Machine-learning estimates for known or invented materials (not first-principles results).

ML-HSE06 with spin–orbit coupling run on Ge–In0.1875Al0.3125Ga0.5As heterointerface (substrate: InP(001)) (remark: this method failed a lab check) finished: electron barrier from Ge into In0.1875Al0.3125Ga0.5As = 0.29 eV
ML-HSE06 with spin–orbit coupling run on AlAs–Si0.40625Ge0.53125Sn0.0625 heterointerface (substrate: Ge(110)) (remark: this method failed a lab check) finished: electron barrier from AlAs into Si0.40625Ge0.53125Sn0.0625 = -0.08 eV
ML-HSE06 with spin–orbit coupling run on GaAs0.9375P0.0625–In0.5Al0.1875Ga0.3125P heterointerface (substrate: AlAs(001)) (remark: this method failed a lab check) finished: electron barrier from GaAs0.9375P0.0625 into In0.5Al0.1875Ga0.3125P = 0.26 eV
ML-HSE06 with spin–orbit coupling run on In0.5Ga0.5As0.9375Sb0.0625–In0.1875Ga0.8125P0.125Sb0.875 heterointerface (substrate: In0.0625Ga0.9375Sb(001)) (remark: this method failed a lab check) finished: electron barrier from In0.5Ga0.5As0.9375Sb0.0625 into In0.1875Ga0.8125P0.125Sb0.875 = 0.63 eV